Surrogate-model predictions.

| Compound | Symmetry | System | Functional | Remark | Result |
|---|---|---|---|---|---|
| Rh₈Ir₂Sn | C2/m, #12 | - | ML-r²SCAN | - | average interband ε₂ between 800 and 2500 nm 100 |
| Ca₇Cu₈NiO₁₆ | Pmm2, #25 | - | ML-r2SCAN+U | - | vibrational free energy F_vib at T = 600 K -69 meV atom⁻¹ |
| BaPbFe₂Zn | F4̄3m, #216 | - | ML-r²SCAN | - | solar energy absorption of an opaque layer 46 % |
| Ca₂Mg₁₇ | R3̄m, #166 | - | ML-r²SCAN | - | spectral extent of optical hyperbolicity 0.00 eV |
| MgSn₂ | I4₁22, #98 | - | ML-r2SCAN+rVV10 | - | interband part of Im ε(ω) at a photon energy of 5 eV 3.7 |
| BaAg2SiSe3S | C2/c | at 300 K | ML-r2SCAN+rVV10 | - | CV 1.5 MJ/(m³ K) |
| Pd13H6S12 | P-1 | - | ML-r2SCAN+SOC | - | spin-splitting coefficient αCB 0.000 eV Å |
| CsMg₂F₅ | P6₃/mmc, #194 | - | ML-r2SCAN+SOC | - | valence-band linear Rashba/Dresselhaus spin-splitting coefficient 0.000 eV Å |
| Cu₂ZnSnS₄(100) with a KMgF₃(100) overlayer, fit 2 | - | - | ML-r2SCAN+rVV10 with HSE06 band edges | - | conduction band offset ΔEc (positive if lower in the substrate) 5.7 eV |
| W₂RuPd | P4/mmm, #123 | - | ML-r²SCAN | - | E_form (SOC) 0.0 eV atom⁻¹ |
| Sr₂MgAu₄In₃ | P4̄m2, #115 | - | ML-r²SCAN | - | imaginary part of the relative permittivity at 633 nm 15 |
| TiSnO4 | Cm | Nd on Sn's site, in the growth that favours it most | ML-r2SCAN with HSE06 band edges | further charges may be stable | defect formation energy at the valence band maximum (q = +1) 2.9 eV |